# Learned estimates of DFT results for known or invented materials (not first-principles results)

Within ML-r²SCAN shifted to the HSE06 gap, LiMgAlF₆ (space group P4₂nm, #102) is found to have a long-wavelength refractive index of 1.391.
Within ML-r²SCAN shifted to the HSE06 gap, Ra₅Ru₃O₁₂ (space group Pnma, #62) is found to have a long-wavelength refractive index of 2.39.
Within ML-r²SCAN shifted to the HSE06 gap, PbTaO₂I (space group P2₁, #4) is found to have a long-wavelength refractive index of 2.56.
Within ML-r²SCAN+rVV10 shifted to the HSE06 gap, AgLu₅Te₈ (space group F4̄3m, #216) is found to have a long-wavelength refractive index of 2.79.
MgCdTe2 (space group P3m1) was studied in ML-r²SCAN shifted to the HSE06 gap+SOC, where its long-wavelength refractive index equals 2.48.
Within ML-r²SCAN+rVV10 shifted to the HSE06 gap, Ag₂In₂SiSe₆ (space group Cc, #9) is found to have a long-wavelength refractive index of 2.66.
Within ML-r²SCAN shifted to the HSE06 gap+SOC, Lu2InPtF13 (space group R-3) is found to have a long-wavelength refractive index of 1.555.
Tm₂SnS₄ (space group Pca2₁, #29) was studied in ML-r²SCAN shifted to the HSE06 gap, where its long-wavelength refractive index equals 2.86.
Cs₂CaAgF₈ (space group Imm2, #44) was studied in ML-r²SCAN+rVV10 shifted to the HSE06 gap, where its long-wavelength refractive index equals 1.72.
NbGaCu₉Ag₉S₁₂ (space group P2₁3, #198) was studied in ML-r²SCAN shifted to the HSE06 gap, where its long-wavelength refractive index equals 2.88.
HfGeO₄ (space group Cmc2₁, #36) was studied in ML-r²SCAN+rVV10 shifted to the HSE06 gap, where its long-wavelength refractive index equals 1.99.
Cs₂RbTlO₃ (space group C2/m, #12) was studied in ML-r²SCAN+rVV10 shifted to the HSE06 gap, where its long-wavelength refractive index equals 1.89.
Cd₃In₂W₃S₁₈ (space group P1̄, #2) was studied in ML-r²SCAN+rVV10 shifted to the HSE06 gap, where its long-wavelength refractive index equals 2.61.
RbPbCrCl₆ (space group P3̄1c, #163) was studied in ML-r²SCAN shifted to the HSE06 gap+SOC, where its long-wavelength refractive index equals 1.79.
Ba₃TbCrS₆ (space group R3̄c, #167) was studied in ML-r²SCAN+rVV10 shifted to the HSE06 gap, where its long-wavelength refractive index equals 2.36.
Within ML-r²SCAN+rVV10 shifted to the HSE06 gap, KSiPCl₃ (space group P1̄, #2) is found to have a long-wavelength refractive index of 1.86.
Within ML-r²SCAN+rVV10 shifted to the HSE06 gap, MoO₂F₂ (space group Pnna, #52) is found to have a long-wavelength refractive index of 1.94.
MgAcAsH₂ (space group Cmcm, #63) was studied in ML-r²SCAN shifted to the HSE06 gap, where its long-wavelength refractive index equals 2.90.
CaAgNbSe₄ (space group I4̄2m, #121) was studied in ML-r²SCAN+rVV10 shifted to the HSE06 gap, where its long-wavelength refractive index equals 2.61.
Within ML-r²SCAN+rVV10 shifted to the HSE06 gap, Zn₂CdSeS₂ (space group Cmc2₁, #36) is found to have a long-wavelength refractive index of 2.35.
Within ML-r²SCAN shifted to the HSE06 gap, MgDy₂CuO₅ (space group Pnma, #62) is found to have a long-wavelength refractive index of 1.95.
C₂₄H₂₂CaLa₄O₄ (space group P1̄, #2) was studied in ML-r²SCAN+rVV10 shifted to the HSE06 gap, where its long-wavelength refractive index equals 1.89.
Within ML-r²SCAN+U shifted to the HSE06 gap, Na₂PbMnBr₆ (space group R3, #146) is found to have a long-wavelength refractive index of 1.95.
Within ML-r²SCAN shifted to the HSE06 gap+SOC, Tl₃As₂Cl₉ (space group P321, #150) is found to have a long-wavelength refractive index of 2.25.
Cs2NaCa3Re3W3O24 (space group C2) was studied in ML-r²SCAN shifted to the HSE06 gap, where its long-wavelength refractive index equals 1.92.
Cs₄GeSiS₆ (space group Cm, #8) was studied in ML-r²SCAN+rVV10 shifted to the HSE06 gap, where its long-wavelength refractive index equals 1.93.
SrMgTe₂ (space group Pnma, #62) was studied in ML-r²SCAN+rVV10 shifted to the HSE06 gap, where its long-wavelength refractive index equals 2.49.
K₂CaSrBi₂ (space group Ibam, #72) was studied in ML-r²SCAN shifted to the HSE06 gap+SOC, where its long-wavelength refractive index equals 2.69.
Within ML-r²SCAN+rVV10 shifted to the HSE06 gap, CsCu3Se2 (space group P-3m1) is found to have a long-wavelength refractive index of 2.26.
Within ML-r²SCAN shifted to the HSE06 gap, double perovskite Sr₂ScSbO₆ (space group P2₁/c, #14) is found to have a long-wavelength refractive index of 1.90.
Within ML-r²SCAN+rVV10 shifted to the HSE06 gap, Ba₃Dy₃Si₄Se₁₁ (space group P1, #1) is found to have a long-wavelength refractive index of 2.72.
Within ML-r²SCAN shifted to the HSE06 gap, CaMg₂In₆O₁₂ (space group P6̄, #174) is found to have a long-wavelength refractive index of 1.97.